K2Na3Tm3ZnHgF18 [Fm-3m] was studied in ML-r²SCAN, where its effective mass of a hole (m*_h) equals 8.1 m_0.
the P213 RhSi(100)/C2/c Lu2SiO5(20-1) contact was studied in ML-r2SCAN+rVV10 with HSE06 band edges (remark: this method failed a lab check), where its barrier height Φ_Bn equals 2.43 eV.
chalcocyanite (copper(II) sulfate) was studied in ML-r²SCAN, where its B_0 equals 69 GPa.
InTe2 [C2/m] was studied in ML-r²SCAN, where its B_0 equals 21.4 GPa.
Within ML-r2SCAN+rVV10, C20H14BN [P21] is found to have an effective mass of a hole (m*_h) of 7.1 m_0.
Within ML-GGA-PBEsol, Mg3IrPd2Ga3 [P-62m] is found to have an estimated VBM–CBM gap of 0.00 eV.
InGaP (93.75% In)/In0.5625Al0.4375As0.6875P0.3125 (substrate: In0.875Al0.125As(001)) was studied in ML-HSE06 + spin-orbit coupling (remark: this method failed a lab check), where its conduction band offset ΔE_c (positive if lower in In0.9375Ga0.0625P) equals 0.24 eV.
the Rh(110)/1L-HfS2 contact was studied in ML-r2SCAN+rVV10 with HSE06 band edges (remark: this method failed a lab check), where its barrier height Φ_Bn equals 0.57 eV.